# Values estimated by a neural network for real and hypothetical materials (not simulated directly)

* Ni<sub>46</sub>Te<sub>34</sub>Si<sub>20</sub> glass: ML-r2SCAN with HSE06's shift (remark: a learned potential made the glass; this method failed a lab check) predicted Tauc gap 1.81 eV
* Bi<sub>0.94</sub>Zr<sub>0.06</sub>O<sub>0.88</sub>N<sub>0.43</sub> glass: ML-r2SCAN with HSE06's shift (remark: a learned potential made the glass; this method failed a lab check) predicted Tauc gap 2.27 eV
* Se<sub>66</sub>Ge<sub>28</sub>In<sub>6</sub> glass: ML-r2SCAN with HSE06's shift (remark: a learned potential made the glass; this method failed a lab check) predicted Tauc gap 1.55 eV
* Se<sub>68</sub>In<sub>32</sub> glass: ML-r2SCAN with HSE06's shift (remark: a learned potential made the glass; this method failed a lab check) predicted Tauc gap 1.34 eV
* SiO<sub>2</sub>-HfO<sub>2</sub>-MgO-ZrO<sub>2</sub> glass (molar ratio 32:28:27:13): ML-r2SCAN with HSE06's shift (remark: a learned potential made the glass; this method failed a lab check) predicted Tauc gap 5.73 eV
* HfO<sub>2</sub>-TiO<sub>2</sub> glass (34 mol% TiO<sub>2</sub>, balance HfO<sub>2</sub>): ML-r2SCAN with HSE06's shift (remark: a learned potential made the glass; this method failed a lab check) predicted Tauc gap 4.27 eV
* amorphous As52B48 oxynitride with 16% N: ML-r2SCAN with HSE06's shift (remark: a learned potential made the glass; this method failed a lab check) predicted Tauc gap 4.34 eV
* Nb<sub>2</sub>O<sub>5</sub>-La<sub>2</sub>O<sub>3</sub>-SiO<sub>2</sub> glass (molar ratio 47:27:26.1): ML-r2SCAN with HSE06's shift (remark: a learned potential made the glass; this method failed a lab check) predicted Tauc gap 4.50 eV
* Al<sub>0.92</sub>Y<sub>0.05</sub>La<sub>0.03</sub>O<sub>0.91</sub>N<sub>0.39</sub> glass: ML-r2SCAN with HSE06's shift (remark: a learned potential made the glass; this method failed a lab check) predicted Tauc gap 4.76 eV
* Al<sub>2</sub>O<sub>3</sub>-B<sub>2</sub>O<sub>3</sub>-ZrO<sub>2</sub>-SiO<sub>2</sub> glass (molar ratio 36.4:33.1:25.4:5.1): ML-r2SCAN with HSE06's shift (remark: a learned potential made the glass; this method failed a lab check) predicted Tauc gap 5.69 eV
* amorphous Hf83Si17 oxide: ML-r2SCAN with HSE06's shift (remark: a learned potential made the glass; this method failed a lab check) predicted Tauc gap 5.63 eV
* amorphous Ta68La17Mg15 oxide: ML-r2SCAN with HSE06's shift (remark: a learned potential made the glass; this method failed a lab check) predicted Tauc gap 4.85 eV
* Te<sub>44</sub>Ge<sub>38</sub>Ga<sub>18</sub> glass: ML-r2SCAN with HSE06's shift (remark: a learned potential made the glass; this method failed a lab check) predicted Tauc gap 0.57 eV
* WO<sub>3</sub>/TiO<sub>2</sub>/Sc<sub>2</sub>O<sub>3</sub>-doped ZrO<sub>2</sub> glass (8.2 mol% WO<sub>3</sub>, 7.2 mol% TiO<sub>2</sub> and 2.6 mol% Sc<sub>2</sub>O<sub>3</sub>): ML-r2SCAN with HSE06's shift (remark: a learned potential made the glass; this method failed a lab check) predicted Tauc gap 4.34 eV
* amorphous Si54Zr26Ca20 oxide: ML-r2SCAN with HSE06's shift (remark: a learned potential made the glass; this method failed a lab check) predicted Tauc gap 5.81 eV
* amorphous Bi50Ta26Nb13Ti11 oxide: ML-r2SCAN with HSE06's shift (remark: a learned potential made the glass; this method failed a lab check) predicted Tauc gap 3.81 eV